Predictions of a model fitted to DFT for known or invented materials

We ran an ML model of the study of adsorption in HSE06 (starting from r2SCAN's structures) on the (041) surface of orthorhombic Fe₂IrPt₅ (Pbam) and found that its E_ads(S) from HSE06 is -1.93 eV.

We ran ML-r2SCAN+rVV10 on a-Sb₀.₃Te₀.₃₈S₀.₃₂ (remark: a learned potential made the glass) and found that its density is 5.03 g/cm3.

When ZnO(112̄0) with a W(110) overlayer is calculated with ML-r2SCAN+rVV10 (remark: this method failed a lab check), the ideal work of separation (W_sep) is 2.42 J/m2.

We ran ML-r2SCAN on a learned potential's paths on Ga vacancy migration in rhombohedral Ga₃LaO₆ (R3) (ion charge: 2, path: the easiest) and found that its migration barrier is 1.49 eV.

We ran ML-r²SCAN on orthorhombic Ba₃NiTaZn₂ (Amm2) and found that its estimated electronic band gap is 0.00 eV.

When the Mg₂Er/H-terminated diamond(111) interface is calculated with ML-r2SCAN with HSE06 band edges (remark: this method failed a lab check; 4f levels left out), the n-SBH is 4.51 eV.

When monoclinic Mn₂O₇V₂ (C2/m) is calculated with ML-r2SCAN+U, the m_e* is 2.69 m_0.

When a-La₀.₄₁Ta₀.₃₂Hf₀.₂₇O₁.₉₅₅ is calculated with ML-r2SCAN+rVV10 (remark: a learned potential made the glass), the density is 7.66 g/cm3.